| compound | space group | system | method | remark | result |
|---|---|---|---|---|---|
| ZrTi3Ga4 | R3 | - | ML-DFT-r2SCAN | - | estimated bandgap 0.0 eV |
| La3Ni3Ga2 | Cmcm | (010) surface | ML-DFT-PBEsol | - | WF 2.5 eV |
| Sr3CaSb2S | Immm, No. 71 | (013) facet | ML-DFT-r2SCAN | - | ionisation energy 3.1 eV |
| Cu10Fe2Sb4S13 | I-42m, No. 121 | substitutional P impurity at the S site (P_S), under the most favorable growth conditions for the defect | ML-r2SCAN with HSE06 band edges | further charges may be stable | formation energy ΔE_f with the Fermi level at the center of the bandgap 0.9 eV |
| ErIn2Ge2 | P-3m1 | (0001) surface | ML-r2SCAN+rVV10 | - | surface energy γ 0.6 J m⁻² |
| Ba2Ga15Ir4Au9 | Cmc2_1, No. 36 | - | ML-DFT-r2SCAN | - | bulk resistivity at room temperature 56 μΩ·cm |
| V(110) on a SiO2(110) (rutile structure) substrate | - | - | ML-r2SCAN+rVV10 with HSE06 band edges | - | electron Schottky barrier 3.5 eV |
| Rb2SrNpNb4Se18S4 | P2_1, No. 4 | - | ML-r2SCAN+rVV10 | - | hole effective mass m_h* 6 m0 |
| NpMg3F12 | P-1, No. 2 | - | ML-DFT-r2SCAN | - | estimated bandgap 1.3 eV |
| CdS(10-10) covered by TaB | - | - | ML-r2SCAN with HSE06 band edges | this method failed a lab check | electron Schottky barrier 0.2 eV |
| Mg2SnB2 | P-6m2, No. 187 | - | ML-DFT-PBEsol | - | bulk resistivity at room temperature 9 μΩ·cm |
| ZnIn2Hf6 | Imm2 | - | ML-DFT-r2SCAN | - | modulus of rigidity 59 GPa |
| VOsRhZn | P4/nmm, No. 129 | - | ML-DFT-r2SCAN | - | modulus of rigidity 113 GPa |
| Ni4Be5Al2 | P-3m1, No. 164 | - | ML-DFT-r2SCAN | - | bulk resistivity at room temperature 9 μΩ·cm |
| Ca3TaON3 | Pm, No. 6 | - | ML-DFT-r2SCAN | - | static dielectric constant κ 13 |
| Ra2AgTeO6 | I4/m | - | ML-r2SCAN and HSE06 | - | static dielectric constant κ 18 |
| MgF2 | P42/mnm | - | ML-r2SCAN+U | without LO-TO splitting | top zone-centre optical mode 545 cm⁻¹ |
| ScSi4C4N | P-3m1 | - | ML-HSEsol | - | enthalpy of formation -0.6 eV atom⁻¹ |
| C15H15N3In | P-1 | - | ML-r2SCAN+rVV10 | - | electron band mass 6 m0 |
| ordered LiTa0.5Nb0.5O3 | R3, No. 146 | Nb antisite on the Ta site (Nb_Ta) | ML-r2SCAN with HSE06 band edges | further charges may be stable | (0/-) charge transition level above the VBM 4.6 eV |
| Hg2W2O7 | P-1, No. 2 | at T = 300 K | ML-DFT-r2SCAN | - | lattice thermal conductivity without isotope scattering 2.2 W m⁻¹ K⁻¹ |
| glassy Ge–Te–S (41 at.% Ge, 38 at.% Te and 21 at.% S) | - | - | ML-r2SCAN+rVV10 | a learned potential made the glass | density (d) 4.7 g/cm^3 |
| ScHfCu2P3 | R3m, No. 160 | (01-15) facet | ML-DFT-r2SCAN | - | surface energy γ 0.9 J m⁻² |
| CoSn2As3 | Cc | - | ML-r2SCAN+rVV10 | without LO-TO splitting | top zone-centre optical mode 267 cm⁻¹ |
| glassy AlZnPOx (Al:Zn:P = 65:21:14) | - | - | ML-r2SCAN+rVV10 | a learned potential made the glass | density (d) 3.4 g/cm^3 |
| TiAuInAlTe4 | I-4, No. 82 | - | ML-DFT-r2SCAN | - | estimated bandgap 0.3 eV |
| Bi2Si3O9 | P6_3/m, No. 176 | substitutional Cu impurity at the Si site (Cu_Si), under the most favorable growth conditions for the defect | ML-r2SCAN with HSE06 band edges | further charges may be stable | formation energy ΔE_f with the Fermi level at the center of the bandgap 1.7 eV |
| amorphous Ti0.5Si0.5O1.45N0.36–ML WS2 interface | - | - | ML-r2SCAN with hybrid band edges | a learned potential made the glass; this method failed a lab check | ΔE_c (Ti0.5Si0.5O1.45N0.36 relative to WS2) 0.6 eV |
| glassy Ge–Si–P (11 at.% Ge, 41 at.% Si and 48 at.% P) | - | - | ML-DFT-r2SCAN | a learned potential made the glass | ε_s 13 |
| Ag(111) on a TaC(110) (rock salt type) substrate | - | - | ML-r2SCAN+rVV10 | this method failed a lab check | work of separation 2.6 J m⁻² |
| C7H7BrCuNO2 | P2_1/c, No. 14 | - | ML-DFT-HSE06 | - | estimated bandgap 2.2 eV |
| Ba2Au6ZnSn | C2/m, No. 12 | (100) facet | ML-DFT-r2SCAN | - | WF 3.5 eV |